Surrogate-model predictions

Within ML-estimated hybrid DFT (HSE06), the F_Si–Ge_C pair in 4H-silicon carbide (remark: shallow levels aren't counted) is found to have a transition level ε(-/2-) measured down from the CBM of 0.1 eV.